Rough figures, taken from calculations and perturbed at random.

In approximate PBE0, the binding energy (positive if they attract) (F_O(+1) + Sc_Hf(0) → F_O–Sc_Hf(+1)) associated with F on O's site next to Sc on Hf's site in monoclinic HfO2 (P21/c) is -0.05 eV.
We consider Ti on Mo's site next to a vacancy of Mo in 2H-MoS2 (P63/mmc), for which the approximate HSE06 binding energy (positive if they attract) (Ti_Mo(-1) + v_Mo(-1) → Ti_Mo–v_Mo(-2)) is 0.99 eV.
Checked the approximate r2SCAN binding energy (positive if they attract) (Ga_Si(0) + Hf_Si(0) → Ga_Si–Hf_Si(0)) for Ga on Si's site next to Hf on Si's site in α-quartz SiO2 (P3221) (remark: Ga_Si–Hf_Si(0) has rearranged away from the named sites) and got -0.2 eV.
When the vacancy-P pair (V_Si–P_Si) in zincblende SiGe (ordered alloy) (remark: P_Si–v_Si(+1) can rearrange into a lower defect; P_Si–v_Si can rearrange into a lower defect; P_Si(+1) can rearrange into a lower defect) is treated with approximate HSE06, the binding energy (positive if they attract) (Fermi level at the valence band's top) is 0.1 eV.
We consider the La-Ga pair (La_Zr–Ga_Zr) in baddeleyite (ZrO2) (remark: the host may rearrange around Ga_Zr–La_Zr(0)), for which the approximate r2SCAN binding energy (positive if they attract) (Ga_Zr(0) + La_Zr(0) → Ga_Zr–La_Zr(0)) is 1.9 eV.
For the binding energy (positive if they attract) (Fermi level at the valence band's top) of the H-Mg pair (H_i–Mg_Ga) in GaN (gallium nitride), approximate HSE06 yields about 0.78 eV.
The entry for S on N's site next to interstitial N in wurtzite GaN (P63mc) (remark: S_N–N_i(+4) has rearranged away from the named sites; S_N–N_i(+4) may not be converged) records the approximate r2SCAN binding energy (positive if they attract) (S_N(+1) + N_i(+3) → S_N–N_i(+4)) as -1.92 eV.
Here the binding energy (positive if they attract) (Sn_Hf(0) + W_Hf(+2) → Sn_Hf–W_Hf(+2)) for the W-Sn pair (W_Hf–Sn_Hf) in monoclinic HfO2 is given by approximate PBE0 as 0.3 eV.
Entry for the Y-Ta pair (Y_Hf–Ta_Hf) in HfZrO4 (hafnium zirconium oxide) (Pc, no. 7, ordered alloy): approximate HSE06 binding energy (positive if they attract) (Ta_Hf(0) + Y_Hf(-1) → Ta_Hf–Y_Hf(-1)) = about 0.1 eV.
As for the S-P pair (S_C–P_C) in 4H-SiC, the binding energy (positive if they attract) (P_C(+1) + S_C(+1) → P_C–S_C(+2)) with approximate HSE06 comes out at -0.53 eV.
Approximate r2SCAN puts the binding energy (positive if they attract) (C_O(0) + La_Hf(-1) → C_O–La_Hf(-1)) for the La-C pair (La_Hf–C_O) in m-HfO2 at 0.57 eV.
The approximate HSE06 number for the binding energy (positive if they attract) (C_N(-1) + v_B(-1) → C_N–v_B(-2)) of the vacancy-C pair (V_B–C_N) in BN (F-43m, no. 216) (remark: C_N–v_B can rearrange into a lower defect) is 0.7 eV.
Question: For the Sc-N pair (Sc_Hf–N_O) in monoclinic HfO2 (remark: N_O–Sc_Hf(+4) has rearranged away from the named sites), what is the binding energy (positive if they attract) (N_O(+4) + Sc_Hf(0) → N_O–Sc_Hf(+4)) in approximate HSE06? Answer: 1.92 eV.
The value we adopt for the approximate HSE06 binding energy (positive if they attract) (Fermi level at mid-gap) of the O-Mg pair (O_i–Mg_Si) in 4H-SiC is about 1.36 eV.
We report the approximate HSE06 binding energy (positive if they attract) (Fermi level at mid-gap) for the Y-Y pair (Y_Zr–Y_Zr) in HfZrO4 (hafnium zirconium oxide) (Pc, no. 7, ordered alloy) as about -0.68 eV.
The approximate PBE0 result for the binding energy (positive if they attract) (Mg_Hf(-2) + Cu_i(+2) → Mg_Hf–Cu_i(0)) of Mg on Hf's site next to interstitial Cu in monoclinic HfO2 (P21/c) is about 2.1 eV.
Entry for C on N's site next to interstitial F in wurtzite GaN (P63mc) (remark: C_N–F_i can rearrange into a lower defect; F_i can rearrange into a lower defect): approximate r2SCAN binding energy (positive if they attract) (C_N(0) + F_i(0) → C_N–F_i(0)) = 1.59 eV.
When Al on Si's site next to F on O's site in ZrSiO4 (I41/amd) (remark: the host may rearrange around F_O(-1)) is treated with approximate HSE06, the binding energy (positive if they attract) (Fermi level at the host's own trapped electron's level) is -0.33 eV.
